Surrogate-model predictions for possibly hypothetical materials (not first-principles results).

formula	theory	remark	energy of formation [eV/atom]
amorphous Si0.72Al0.25Y0.03O1.35N0.34	ML-r²SCAN	a learned potential made the glass	-2.54